ML-r2SCAN with HSE06 band edges predicts that Si_C in monoclinic C11H12O2S2 (P21, no. 4) (remark: further charges may be stable) has an E(+1/0) - E_VBM of 0.56 eV. ML-RPBE predicts that the (10-10) surface of trigonal Ni6RuTe8 (P-3m1, no. 164) has an Ead of H using RPBE of -0.08 eV. ML-r2SCAN+rVV10 gives the (100) surface of cubic Na3LiY4Se8 (Fd-3m, no. 227) an IP of 5.33 eV. ML-r2SCAN+rVV10 with HSE06 band edges predicts that orthorhombic YCuS2(001) on cubic Ge(110) has a valence band discontinuity ΔEv (positive if higher in YCuS2) of -1.76 eV. ML-r2SCAN+rVV10 predicts that a rock-salt LiF(100)/tetragonal ZnSnAs2(110) junction (remark: this method failed a lab check) has an interface separation energy of 0.21 J m-2. ML-HSE06 predicts that beta-KBiS2 has a high-frequency relative permittivity of 6.81. ML-r2SCAN gives neutral Vac_Sr in orthorhombic Sr3Pr3Ga3Si5B12 (Pmmm, no. 47) (μ_Sr at the Sr-rich limit) a formation energy of 2.95 eV. ML-HSE06 with spin–orbit coupling predicts that GaSb/Al0.375Ga0.625Sb on Cd0.125Mg0.875Se(110) (remark: this method failed a lab check) has a valence band discontinuity ΔEv (positive if higher in GaSb) of 0.17 eV. ML-r2SCAN predicts that Zn2Ge3O8 (P63mc) has a predicted VBM–CBM gap of 2.78 eV. ML-r2SCAN+rVV10 predicts that trigonal CsSrMgCdBi2Cl13 (P-31c, no. 163) has a B0 of 16.0 GPa. ML-r2SCAN gives hexagonal BaPd2Zn3 (P6/mmm, no. 191) an E_form of -0.50 eV per atom. ML-HSE06 predicts that the (0001) surface of trigonal CaTiO3 (P-31c, no. 163) (from the bulk band edges) has an IP of 4.88 eV. ML-r2SCAN with hybrid band edges gives amorphous SrSiO3 on GaAs (remark: a learned potential made the glass; this method failed a lab check) a conduction-band offset ΔEc (SrSiO3 relative to GaAs) of 2.47 eV. ML-r2SCAN+rVV10 with HSE06 band edges gives Cmcm HfGe2(010) on R-3m Ba2NF(0001) (remark: this method failed a lab check) a Schottky barrier to the conduction band of 1.27 eV. ML-r2SCAN+rVV10 predicts that Mo(110) on GaPO4(01−12) (berlinite structure) (remark: this method failed a lab check) has a work of interfacial separation per unit area of 1.91 J m-2. ML-r2SCAN gives the (110) surface of orthorhombic Y2ThCo (Pnma, no. 62) a specific surface energy of 1.12 J m-2.